{"formula": "a-SiO₂/a-HfO₂ heterostructure with a ternary oxide interlayer of 50 cation% Ba and 50 cation% Th", "xc": "ML-DFT-r2SCAN", "remark": "a learned potential made the glass; this method failed a lab check; the HfO2 is largely crystalline", "V_th shift [V]": -0.938}
{"formula": "stack with Sm oxide between amorphous SiO₂ and amorphous HfO₂", "xc": "ML-DFT-r2SCAN", "remark": "a learned potential made the glass; this method failed a lab check; the HfO2 is largely crystalline", "V_th shift [V]": -0.492}
{"formula": "a-SiO₂/a-HfO₂ heterostructure with a ternary oxide interlayer of 75 cation% Sc and 25 cation% Na", "xc": "ML-DFT-r2SCAN", "remark": "a learned potential made the glass; this method failed a lab check; the HfO2 is largely crystalline", "V_th shift [V]": -0.622}
{"formula": "amorphous SiO2/HfO2 with an oxide layer of 50% Eu and 50% Gd", "xc": "ML-DFT-r2SCAN", "remark": "a learned potential made the glass; this method failed a lab check; the HfO2 is largely crystalline", "V_th shift [V]": -0.451}
{"formula": "a-SiO₂/a-HfO₂ heterostructure with a ternary oxide interlayer of 50 cation% Sr and 50 cation% Ga", "xc": "ML-DFT-r2SCAN", "remark": "a learned potential made the glass; this method failed a lab check; the HfO2 is largely crystalline", "V_th shift [V]": -0.616}
{"formula": "amorphous SiO2/HfO2 with an oxide layer of 75% B and 25% Mo", "xc": "ML-DFT-r2SCAN", "remark": "a learned potential made the glass; this method failed a lab check; the HfO2 is largely crystalline", "V_th shift [V]": -0.197}
{"formula": "amorphous SiO2/HfO2 with an oxide layer of 75% C and 25% Th", "xc": "ML-DFT-r2SCAN", "remark": "a learned potential made the glass; this method failed a lab check; the HfO2 is largely crystalline", "V_th shift [V]": -0.581}
{"formula": "a-SiO₂/a-HfO₂ heterostructure with a ternary oxide interlayer of 75 cation% Gd and 25 cation% Nb", "xc": "ML-DFT-r2SCAN", "remark": "a learned potential made the glass; this method failed a lab check; the HfO2 is largely crystalline", "V_th shift [V]": -0.305}
{"formula": "a-SiO₂/a-HfO₂ interface with AlO_x interlayer (Al dose 3.6×10¹⁴ cm⁻²)", "xc": "ML-DFT-r2SCAN", "remark": "a learned potential made the glass; this method failed a lab check; the HfO2 is largely crystalline", "V_th shift [V]": 0.200}
{"formula": "a-SiO₂/a-HfO₂ heterostructure with a ternary oxide interlayer of 50 cation% Al and 50 cation% Li", "xc": "ML-DFT-r2SCAN", "remark": "a learned potential made the glass; this method failed a lab check; the HfO2 is largely crystalline", "V_th shift [V]": -0.511}
{"formula": "a-SiO₂/a-HfO₂ heterostructure with a ternary oxide interlayer of 75 cation% C and 25 cation% Ag", "xc": "ML-DFT-r2SCAN", "remark": "a learned potential made the glass; this method failed a lab check; the HfO2 is largely crystalline", "V_th shift [V]": -0.987}
{"formula": "stack with a mixed oxide of silver (50%) and lutetium (50%) between amorphous SiO₂ and amorphous HfO₂ at a coverage of 10.9×10¹⁴ cations/cm²", "xc": "ML-DFT-r2SCAN", "remark": "a learned potential made the glass; this method failed a lab check; the HfO2 is largely crystalline", "V_th shift [V]": -0.804}
{"formula": "a-SiO₂/a-HfO₂ heterostructure with a ternary oxide interlayer of 75 cation% Ti and 25 cation% Gd", "xc": "ML-DFT-r2SCAN", "remark": "a learned potential made the glass; this method failed a lab check; the HfO2 is largely crystalline", "V_th shift [V]": -0.142}
{"formula": "amorphous SiO2/HfO2 with an oxide layer of 75% Al and 25% P", "xc": "ML-DFT-r2SCAN", "remark": "a learned potential made the glass; this method failed a lab check; the HfO2 is largely crystalline", "V_th shift [V]": 0.055}
{"formula": "amorphous SiO2/HfO2 with an oxide layer of 75% Mg and 25% Po", "xc": "ML-DFT-r2SCAN", "remark": "a learned potential made the glass; this method failed a lab check; the HfO2 is largely crystalline", "V_th shift [V]": -0.640}
{"formula": "a-SiO₂/a-HfO₂ heterostructure with a ternary oxide interlayer of 75 cation% Y and 25 cation% Ti", "xc": "ML-DFT-r2SCAN", "remark": "a learned potential made the glass; this method failed a lab check; the HfO2 is largely crystalline", "V_th shift [V]": -0.276}
{"formula": "stack with a mixed oxide of lithium (50%) and magnesium (50%) between amorphous SiO₂ and amorphous HfO₂ at a coverage of 10.9×10¹⁴ cations/cm²", "xc": "ML-DFT-r2SCAN", "remark": "a learned potential made the glass; this method failed a lab check; the HfO2 is largely crystalline", "V_th shift [V]": -0.658}
{"formula": "a-SiO₂/a-HfO₂ heterostructure with a ternary oxide interlayer of 50 cation% Gd and 50 cation% Tm", "xc": "ML-DFT-r2SCAN", "remark": "a learned potential made the glass; this method failed a lab check; the HfO2 is largely crystalline", "V_th shift [V]": -0.345}
{"formula": "a-SiO₂/a-HfO₂ heterostructure with a ternary oxide interlayer of 50 cation% Be and 50 cation% W", "xc": "ML-DFT-r2SCAN", "remark": "a learned potential made the glass; this method failed a lab check; the HfO2 is largely crystalline", "V_th shift [V]": 0.010}
{"formula": "amorphous SiO2/HfO2 with an oxide layer of 75% Al and 25% B", "xc": "ML-DFT-r2SCAN", "remark": "a learned potential made the glass; this method failed a lab check; the HfO2 is largely crystalline", "V_th shift [V]": 0.136}
{"formula": "amorphous SiO2/HfO2 with an oxide layer of 75% Ge and 25% Sr", "xc": "ML-DFT-r2SCAN", "remark": "a learned potential made the glass; this method failed a lab check; the HfO2 is largely crystalline", "V_th shift [V]": -0.407}
{"formula": "amorphous SiO2/HfO2 with an oxide layer of 50% Ca and 50% Sc", "xc": "ML-DFT-r2SCAN", "remark": "a learned potential made the glass; this method failed a lab check; the HfO2 is largely crystalline", "V_th shift [V]": -0.524}
{"formula": "stack with a mixed oxide of promethium (50%) and magnesium (50%) between amorphous SiO₂ and amorphous HfO₂ at a coverage of 3.6×10¹⁴ cations/cm²", "xc": "ML-DFT-r2SCAN", "remark": "a learned potential made the glass; this method failed a lab check; the HfO2 is largely crystalline", "V_th shift [V]": -0.471}
{"formula": "a-SiO₂/a-HfO₂ heterostructure with a ternary oxide interlayer of 75 cation% Nb and 25 cation% Ag", "xc": "ML-DFT-r2SCAN", "remark": "a learned potential made the glass; this method failed a lab check; the HfO2 is largely crystalline", "V_th shift [V]": -0.443}
{"formula": "a-SiO₂/a-HfO₂ interface with TeO_x interlayer (Te dose 10.9×10¹⁴ cm⁻²)", "xc": "ML-DFT-r2SCAN", "remark": "a learned potential made the glass; this method failed a lab check; the HfO2 is largely crystalline", "V_th shift [V]": -0.913}
{"formula": "amorphous SiO2/HfO2 with an oxide layer of 75% Th and 25% In", "xc": "ML-DFT-r2SCAN", "remark": "a learned potential made the glass; this method failed a lab check; the HfO2 is largely crystalline", "V_th shift [V]": -0.303}
{"formula": "a-SiO₂/a-HfO₂ heterostructure with a ternary oxide interlayer of 75 cation% Ag and 25 cation% Gd", "xc": "ML-DFT-r2SCAN", "remark": "a learned potential made the glass; this method failed a lab check; the HfO2 is largely crystalline", "V_th shift [V]": -0.887}
{"formula": "a-SiO₂/a-HfO₂ heterostructure with a ternary oxide interlayer of 50 cation% Dy and 50 cation% Lu", "xc": "ML-DFT-r2SCAN", "remark": "a learned potential made the glass; this method failed a lab check; the HfO2 is largely crystalline", "V_th shift [V]": -0.309}
{"formula": "amorphous SiO2/HfO2 with an oxide layer of 75% Ce and 25% Dy", "xc": "ML-DFT-r2SCAN", "remark": "a learned potential made the glass; this method failed a lab check; the HfO2 is largely crystalline", "V_th shift [V]": -0.458}
{"formula": "a-SiO₂/a-HfO₂ heterostructure with a ternary oxide interlayer of 75 cation% Ce and 25 cation% Ac", "xc": "ML-DFT-r2SCAN", "remark": "a learned potential made the glass; this method failed a lab check; the HfO2 is largely crystalline", "V_th shift [V]": -0.512}
{"formula": "a-SiO₂/a-HfO₂ heterostructure with a ternary oxide interlayer of 75 cation% Sc and 25 cation% V", "xc": "ML-DFT-r2SCAN", "remark": "a learned potential made the glass; this method failed a lab check; the HfO2 is largely crystalline", "V_th shift [V]": -0.151}
{"formula": "a-SiO₂/a-HfO₂ heterostructure with a ternary oxide interlayer of 75 cation% Sr and 25 cation% Ag", "xc": "ML-DFT-r2SCAN", "remark": "a learned potential made the glass; this method failed a lab check; the HfO2 is largely crystalline", "V_th shift [V]": -1.247}